Estimated by a model fitted to DFT

In0.5Ga0.5As, with In and Ga in alternate (001) planes (the real alloy is mostly random), nearest-neighbor pair of a Cu_i interstitial and F at an As site / estimated HSE06 (remark: shallow levels aren't counted) / position of the +3/+1 level above the VBM: 0.07 eV
zinc-blende GaAs, complex of Ga at an As site and W replacing a Ga atom / estimated HSE06 / energy lowering upon pairing, Ga_As(-1) + W_Ga(+2) → Ga_As–W_Ga(+1): 2.17 eV
Ge (Fd-3m), mobile interstitial Ta [0], diamond-cubic / surrogate r2SCAN / diffusion barrier: 1.78 eV
SiC (F-43m), Cr_Si + V_Si complex carrying total charge +1, 3C / ML-estimated HSE06 / energy barrier for diffusion (excluding formation): 6.36 eV